Compound, Symmetry, System, Theory, Remark, Result
ZnScO2, R-3m, "neutral O vacancy, O-rich", ML-r2SCAN, -, formation energy 5.36 eV
amorphous Zr55Cu30Ca15 oxide, -, -, ML-r2SCAN, a learned potential made the glass, ε_s 20.1
"amorphous silver-niobium-germanium-sulfur (34 at.% Ag, 30 at.% Nb, 31 at.% Ge and 5 at.% S)", -, -, ML-r2SCAN+rVV10, a learned potential made the glass, modulus of elasticity 84 GPa
tetragonal BaTe3(100)/tetragonal BaSe3(100) heterojunction, -, -, ML-r2SCAN+rVV10 with HSE06 band edges, -, valence band step from BaSe3 to BaTe3 0.31 eV
CuSi2O5, Pmmn, at 300 kelvin, ML-r2SCAN, -, lattice thermal conductivity κ_pure of isotopically pure material 7.2 W/m-K
Rh14CuLa2Ca10Sr2, Cmmm, -, ML-r2SCAN, -, estimated E_g 0.00 eV
junction between AlxGa1−xAs (x = 0.9375) and Si1−xGex (x = 0.875) (substrate: Al0.75Ga0.25As(001)), -, -, ML-HSE06 + SOC, this method failed a lab check, conduction band step from Al0.9375Ga0.0625As to Si0.125Ge0.875 -0.04 eV
junction between Al0.5Ga0.5P0.8125Sb0.1875 and In0.0625Al0.9375P0.625Sb0.375 (substrate: GaAs(001)), -, -, ML-HSE06 + SOC, this method failed a lab check, conduction band step from Al0.5Ga0.5P0.8125Sb0.1875 to In0.0625Al0.9375P0.625Sb0.375 -0.03 eV